# Surrogate-model predictions for possibly hypothetical materials

Calculations on PtZn on GaSb(001) with ML-r2SCAN with HSE06 band edges (remark: this method failed a lab check) yield an electron injection barrier of 0.31 eV.